Estimates from a network trained on simulations (not simulated directly):

At the ML model of a dielectric-dependent hybrid+SOC level, the β-AlGaO₃/β-Al₀.₇₅In₀.₅Ga₀.₇₅O₃ heterojunction (substrate: β-Al₀.₂₅Ga₁.₇₅O₃(010)) (remark: this method failed a lab check) shows a valence band offset ΔEv (positive if lower in the second layer) of -0.1 eV.
At the ML model of a dielectric-dependent hybrid+SOC level, the PbHfO₃/NaSbO₃ heterojunction (substrate: La₀.₅Bi₀.₅In₀.₅Y₀.₅O₃(001)) (remark: this method failed a lab check) shows a valence band offset ΔEv (positive if lower in the second layer) of 1.2 eV.